Calculated results with some random noise added

monoclinic HfO2, Sc on Hf's site next to Sr on Hf's site | approximate HSE06 (remark: the host may rearrange around Sc_Hf–Sr_Hf(0); the host may rearrange around Sr_Hf(+1)) | binding energy (positive if they attract) (Sc_Hf(-1) + Sr_Hf(+1) → Sc_Hf–Sr_Hf(0)) 0.84 eV
hexagonal La2O3, Si on the La site next to a vacancy on the La site | approximate HSE06 (remark: the host may rearrange around Si_La–v_La(-4); Si_La–v_La(-4) may not be converged; Si_La–v_La can rearrange into a lower defect) | binding energy (positive if they attract) (Si_La(-1) + v_La(-3) → Si_La–v_La(-4)) 0.55 eV
bixbyite In2O3, titanium in place of one indium atom beside substitutional magnesium on the indium sublattice | approximate HSE06 | energy gain upon Mg_In(-1) + Ti_In(+1) → Mg_In–Ti_In(0) 0.14 eV
wurtzite AlN in P63mc, nearest-neighbour configuration of Mg occupying one Al site and the C_N substitutional defect | approximate HSE06 | binding energy (Fermi level at mid-gap) -0.78 eV
α-Al2O3, single F atom replacing O paired with F on the O sublattice at nearest-neighbour distance | approximate HSE06 | binding energy associated with F_O(-1) + F_O(-1) → F_O–F_O(-2) 0.89 eV
diamond, As_C substitution paired with a S atom occupying a C site | approximate HSE06 (remark: As_C–S_C(+1) has rearranged away from the named sites; the host may rearrange around As_C–S_C(+1)) | binding energy (positive if they attract) (As_C(+1) + S_C(0) → As_C–S_C(+1)) 0.62 eV
crystalline InGaZnO4, with Ga and Zn ordered in rows, F on O's site next to N on O's site | approximate HSE06 | energy released by the reaction F_O(+1) + N_O(-1) → F_O–N_O(0) 0.39 eV
β-Si3N4, V_N vacancy beside P substituting for Si | approximate HSE06 (remark: P_Si–v_N can rearrange into a lower defect) | E_B (neutral) 3.93 eV